# Neural-network predictions for materials that may not exist

With ML-r2SCAN+rVV10 with HSE06 band edges, we obtain for a carbon-for-arsenic substitution (C_As) in BaAs₂O₄ (P2₁/c) (remark: further charges may be stable) a transition level above valence band (0/-1) of 2.08 eV.
With ML-DFT (r2SCAN), we obtain for Al in the Pt matrix (T = 700 K) a free energy of segregation to grain boundaries of 0.00 eV.
With ML-r2SCAN+U, we obtain for Fe₃(TiSe₄)₂(SeH)₂ (P2₁/c) a formation energy of -0.61 eV/atom.
Calculations on the (101) surface of Sc3Ta3SiMoO17 (P-421m) with ML-DFT (r2SCAN) yield an ionization energy of 7.35 eV.
With ML-DD-RSH-CAM, we obtain for Te on Mg's site in MgTe (F-43m) (remark: further charges may be stable) a transition level above valence band (+1/0) of 1.27 eV.
With ML-DFT (r2SCAN), we obtain for ordered Ge₀.₅Sn₀.₅As (P2/m) an electronic permittivity by r2SCAN of 9.9.
With ML-r2SCAN+rVV10, we obtain for a-GeAsSe (atomic ratio Ge:As:Se = 36:14:50) (remark: a learned potential made the glass) a density of 4.56 g/cm³.
With ML-r2SCAN+rVV10 with HSE06 band edges, we obtain for a Pd (001)/Y₂SiO₅ (001) stack an electron barrier of 3.92 eV.
Calculations on In0.125Al0.875As/Ge on GaAs(110) with ML-HSE06 + SOC (remark: this method failed a lab check) yield a hole barrier from the first layer into the second of -1.07 eV.
With ML-DFT (r2SCAN), we obtain for the GaMg/ZrO₂ interface (remark: a learned potential made the glass) a unrelaxed work of separation of 1.90 J/m².
With ML-r2SCAN+rVV10 with HSE06 band edges, we obtain for WSi₂ (101)/B₆O (0001) (remark: this method failed a lab check) an electron barrier of 0.25 eV.
Calculations on BaMgNi4 (F-43m) with ML-DFT (r2SCAN) yield a bulk modulus of 93 GPa.